In place of calculations or measurements, all entries below give a machine-learned model's estimate of what the named method would yield. Some random noise has been added.

The predicted binding energy (positive if they attract) (between neutral defects) for Bi on Si's site next to Y on Si's site in diamond cubic Si (Fd-3m), using ML-estimated DFT-HSE06, is 2.12 eV.
If you need the Eb for neutral pair from neutral constituents (isolated defects minus complex) for a vacancy of Ge next to Ag on Ge's site in diamond-cubic Ge (Fd-3m), ML-estimated DFT-HSE06 gives about 1.80 eV.
The predicted complex binding energy for neutral pair from neutral constituents (isolated defects minus complex) for P on Ge's site next to interstitial Ti in diamond-cubic Ge (Fd-3m), using ML-estimated DFT-HSE06, is 1.0 eV.
ML-estimated DFT-HSE06 puts the binding energy of the complex for neutral pair from neutral constituents (positive if bound) for Ag on Si's site next to interstitial Ru in zinc-blende SiGe (F-43m, an ordered alloy) at 1.5 eV.
Question: For a Ba substitutional next to a Li substitutional (BaGe–LiGe) in diamond-cubic germanium (Fd-3m), what is the pairing energy for neutral pair from neutral constituents (energy released on pairing) in ML-estimated DFT-HSE06? Answer: 3.0 eV.
ML-estimated DFT-HSE06 puts the stepwise interstitial binding energy for a vacancy whose nearest neighbours include two C in Si with an extra manganese atom between lattice sites attached (remark: all defects neutral) at 3.59 eV.
At the ML-estimated DFT-HSE06 level, the sequential binding energy (energy with which the preformed neutral cluster holds one further neutral interstitial) for the defect in diamond-cubic germanium made by adding one silver atom in an interstitial position to a vacancy whose nearest neighbours include two S is 3.0 eV.
Entry for substitutional Ru next to Au at an interstitial site (Ru_Si–Auᵢ) in diamond cubic silicon: ML-estimated DFT-HSE06 binding energy (positive = bound) for neutral pair from neutral constituents = 2.03 eV.
The value we adopt for the ML-estimated DFT-HSE06 pairing energy for neutral pair from neutral constituents (positive = bound) of the Re$_{Ge}$–Nb$_{i}$ center in α-Ge is about 2.7 eV.
With the ML-estimated DFT-HSE06 functional, the binding energy (positive if they attract) (between neutral defects) for a complex of a Fe dopant on a Si site and a La dopant on a Si site (Fe$_\text{Si}$–La$_\text{Si}$) in zinc-blende SiGe (#216, chemically ordered alloy) works out to about 0.95 eV.
For an extra oxygen atom between lattice sites held at a vacancy with four C on neighbouring lattice sites in Si, the ML-estimated DFT-HSE06 interstitial trapping energy (energy before capture minus energy after, neutral charge states throughout) is about 0.02 eV.
Evaluating the association energy (neutral pair from neutral constituents, energy cost of separating the pair) for an Y–Ru defect pair (Y_{Ge}–Ru_{Ge}) in diamond-cubic Ge with ML-estimated DFT-HSE06 gives 1.55 eV.
In ML-estimated DFT-HSE06, the interstitial trapping energy (energy before capture minus energy after, neutral charge states throughout) associated with the palladium interstitial held at the Sb4V cluster in α-germanium is 1.2 eV.
Checked the ML-estimated DFT-HSE06 binding energy (positive if they attract) (between neutral defects) for Mg at the Si position paired with Mn at the Si position in zinc blende Si0.5Ge0.5 (ordered alloy phase) and got 0.4 eV.
